the Ba2Sr2Ir4Os (100) surface in F-43m was studied in an ML model of the study of adsorption in HSE06+D4 (starting from r2SCAN's structures), where its hydrogen adsorption energy E_ads at the HSE06-D4 level equals -0.99 eV. Within ML-BEEF-vdW, on RPBE's structures, the CsZr3N4 (10-17) surface in R-3m is found to have a H adsorption energy (BEEF-vdW) of -0.52 eV. Within ML-r²SCAN, the Ni3CuSi6 (0001) surface in R-3m is found to have a ΔE_H* (r2SCAN) of -0.15 eV. Within ML-RPBE, the TmTa3C4 (041) surface in Cmmm is found to have a RPBE adsorption energy of CO of -0.82 eV. The (201) surface of La4CuTe3 in Cmmm was studied in an ML model of the study of adsorption in HSE06+D4 (starting from r2SCAN's structures), where its fluorine adsorption energy E_ads at the HSE06-D4 level equals -2.37 eV. Within an ML model of the study of adsorption in HSE06 (starting from r2SCAN's structures), the Ta2Sb3 (112) surface in Cmcm is found to have a HSE06-calculated sulfur adsorption energy ΔE_S of -1.81 eV. Within an ML model of the study of adsorption in HSE06+D4 (starting from r2SCAN's structures), the (11-20) surface of LaAgMgP2 in P3m1 is found to have a sulfur adsorption energy E_ads at the HSE06-D4 level of -1.13 eV. Within ML-RPBE, the In5Zr8N11 (211) surface in P4/mmm is found to have an O adsorption energy (RPBE) of -0.89 eV. the Rh5Cr3 (0001) surface in R-3m was studied in ML-r²SCAN, where its ΔE_C* (r2SCAN) equals 1.80 eV. Within an ML model of the study of adsorption in HSE06 (starting from r2SCAN's structures), the yttrium phosphide (100) surface in Fm-3m is found to have a HSE06-calculated hydrogen adsorption energy ΔE_H of 0.66 eV. The (105) surface of Fe6AlSi5 in Immm was studied in ML-r²SCAN, where its r2SCAN Ead(CO) equals -2.27 eV. Within an ML model of the study of adsorption in HSE06 (starting from r2SCAN's structures), the Ti2BN (0001) surface in P63/mmc is found to have a HSE06-calculated sulfur adsorption energy ΔE_S of -3.76 eV. the HfMn4Ge6 (11-1) surface in Fmm2 was studied in ML-BEEF-vdW, on RPBE's structures, where its H adsorption energy (BEEF-vdW) equals -0.24 eV. The (001) surface of RuAu2 in I4/mmm was studied in ML-BEEF-vdW, on RPBE's structures, where its H adsorption energy (BEEF-vdW) equals 0.24 eV. Within ML-r²SCAN, the (0001) surface of Mg3Al21Fe7Co8Cu in R3m is found to have a r2SCAN Ead(NH3) of -1.11 eV. Within ML-RPBE, the (30-2) surface of TlAc2PuO8 in P2/m is found to have a H adsorption energy (RPBE) of -1.43 eV. Within an ML model of the study of adsorption in HSE06 (starting from r2SCAN's structures), the YHf4Rh5 (110) surface in P4/mmm is found to have an E_ads of H2O (HSE06) of -0.91 eV. Within ML-r²SCAN, the As2S7 (10-10) surface in P63/mmc is found to have a ΔE_H* (r2SCAN) of 0.35 eV. Within ML-r²SCAN, the La2CoInGa (001) surface in P4/mmm is found to have a ΔE_F* (r2SCAN) of -2.47 eV. Within an ML model of the study of adsorption in HSE06 (starting from r2SCAN's structures), the La2Cu7Ga3 (001) surface in P2/m is found to have an E_ads of CO (HSE06) of -1.26 eV. Within ML-RPBE, the CuGeSi (111) surface in F-43m is found to have a H adsorption energy (RPBE) of -0.13 eV. Within ML-r²SCAN, the Mn2Ir3Al4 (10-13) surface in P-3m1 is found to have a ΔE_H* (r2SCAN) of -0.69 eV. Within ML-RPBE, the (001) surface of La3AuIn2 in P4/mmm is found to have a N adsorption energy (RPBE) of -1.68 eV. The (100) surface of YIr4B4 in P42/n was studied in ML-r²SCAN, where its ΔE_Cl* (r2SCAN) equals -2.08 eV.